Machine-learning estimates, not calculations

Q: What does ML-estimated r2SCAN meta-GGA give for manganese hopping between interstitial positions in diamond-cubic carbon (charge state +2)?
A: The migration barrier is 2.08 eV.

Q: What does ML-r2SCAN meta-GGA give for manganese hopping between interstitial positions in orthorhombic disilicon dinitride oxide (charge state +3)?
A: The migration barrier is 0.58 eV.

Task: estimate the surrogate r2SCAN meta-GGA result for Ta migration by the interstitial mechanism in ZnS [F-43m] (zinc-blende, charge +1).
Answer: migration barrier 1.01 eV

Q: What does ML-predicted r2SCAN meta-GGA give for diffusion of tantalum-site potassium via tantalum vacancies in WC-type tantalum nitride?
A: The migration barrier is 3.78 eV.

Q: What does ML-predicted HSE06 hybrid DFT give for manganese hopping between interstitial positions in zinc-blende boron arsenide (charge state +1)?
A: The migration barrier is 1.85 eV.

Q: What does ML-r2SCAN meta-GGA give for iron hopping between interstitial positions in zinc-blende gallium arsenide (charge state 0)?
A: The migration barrier is 0.54 eV.

Q: What does ML-estimated r2SCAN meta-GGA give for chromium hopping between interstitial positions in garnet YAG (charge state 0)?
A: The migration barrier is 0.69 eV.

Q: What does ML-estimated HSE06 hybrid DFT give for La migration by the interstitial mechanism in LiTaO3 [R3c] (rhombohedral, charge +3)?
A: The migration barrier is 2.79 eV.

Task: estimate the surrogate r2SCAN meta-GGA result for diffusion of silicon-site lutetium via silicon vacancies in 4H-silicon carbide (charge state +1).
Answer: migration barrier 5.79 eV

Task: estimate the ML-predicted r2SCAN meta-GGA result for ruthenium hopping between interstitial positions in zircon-type hafnium silicate (charge state +4).
Answer: migration barrier 1.53 eV

Q: What does ML-predicted r2SCAN meta-GGA give for tantalum hopping between interstitial positions in wurtzite beryllium oxide (charge state 0)?
A: The migration barrier is 1.72 eV.

Q: What does surrogate r2SCAN meta-GGA give for diffusion of silicon-site molybdenum via silicon vacancies in fluorite-type cobalt disilicide?
A: The migration barrier is 2.1 eV.

Task: estimate the estimated r2SCAN meta-GGA result for diffusion of silicon-site platinum via silicon vacancies in diamond-cubic silicon (charge state 0).
Answer: migration barrier 1.36 eV

Task: estimate the estimated HSE06 hybrid DFT result for antimony hopping between interstitial positions in rock-salt magnesium oxide (charge state +1).
Answer: migration barrier 0.8 eV

Q: What does surrogate r2SCAN meta-GGA give for nitrogen hopping between interstitial positions in ordered ferroelectric HZO (charge state -1)?
A: The migration barrier is 0.87 eV.

Task: estimate the ML-predicted HSE06 hybrid DFT result for platinum hopping between interstitial positions in rhombohedral lanthanum aluminate (charge state +1).
Answer: migration barrier 1.91 eV